{"formula": "SrTiO3/Sr0.5Pb0.5HfO3 on AgTaO3(001)", "xc": "an ML model of a dielectric-dependent hybrid+SOC", "remark": "this method failed a lab check", "barrier height for electrons going from SrTiO3 to Sr0.5Pb0.5HfO3 [eV]": 1.15}
{"formula": "PbSnO3–LaIn0.25Sc0.75O3 heterointerface, coherently strained to (001)-oriented LaInO3", "xc": "an ML model of a dielectric-dependent hybrid+SOC", "remark": "this method failed a lab check", "barrier height for electrons going from PbSnO3 to LaSc0.75In0.25O3 [eV]": 2.84}
{"formula": "β-Ga2O3/β-Al0.5In0.5GaO3 on β-Al0.5In0.25Ga1.25O3(−201)", "xc": "an ML model of a dielectric-dependent hybrid+SOC", "remark": "this method failed a lab check", "barrier height for electrons going from β-Ga2O3 to β-Al0.5In0.5GaO3 [eV]": 0.17}
{"formula": "KTaO3/Sr0.5Ca0.5SnO3 on LaAl0.75Ga0.25O3(001)", "xc": "an ML model of a dielectric-dependent hybrid+SOC", "remark": "this method failed a lab check", "barrier height for electrons going from KTaO3 to Sr0.5Ca0.5SnO3 [eV]": 0.93}